# Approximate values from a learned model for possibly hypothetical materials

[ML-r2SCAN] CaSbF7 (#2), temperature: 300 K: κL along c = 1.0 W/(m·K)